Estimates, from a fitted model

The ML-estimated melting point of Hf0.31Zr0.69O2 at room temperature is 2731 K.
The ML-estimated Debye temperature of EuBeAs at room temperature is 323 K.
The ML-estimated room-temperature thermal conductivity of Al1.99Cr0.01BeO4 at room temperature is 46 W m⁻¹ K⁻¹.
The ML-estimated band gap energy of K2Cd2.99Ba0.01Te4 at room temperature is 2.52 electronvolts.
The ML-estimated band gap energy of KSc(SO4)2 at room temperature is 5.73 electronvolts.
The ML-estimated direct gap of ScAuO3 at room temperature is 2.92 eV.
The ML-estimated elastic constant C33 of Sb2Se2.33S0.67 at room temperature is 37 GPa.
The ML-estimated direct gap of SrGe4P4 at room temperature is 1.36 eV.
The ML-estimated high-frequency dielectric constant of EuBe2Sb2 at room temperature is 12.5.
The ML-estimated average atomic volume of C2CoTm at room temperature is 11.53 Å³.
The ML-estimated band gap energy of K2CdTe2 at room temperature is 2.58 electronvolts.
The ML-estimated static permittivity of Sr2ScBi0.05Sb0.95O6 at room temperature is 19.3.